Estimated by a model fitted to DFT

With ML-estimated r2SCAN+rVV10, we obtain for a film of HfMo2(100) on NdZn(100) an interface separation energy of 3.93 J/m2.
Calculations on a film of ZnO(11-20) on CsS(011) with ML-estimated r2SCAN+rVV10 yield an interface separation energy of 0.6 J/m2.
Calculations on Pm-3m NdZn(110) on Pnma Nb2C(100) with ML-estimated r2SCAN+rVV10 yield an interface separation energy of 2.97 J/m2.
With ML-estimated r2SCAN+rVV10, we obtain for a film of Au(110) on Ge2ON2(110) (remark: this method failed a lab check: work of separation) an interface separation energy of 1.33 J/m2.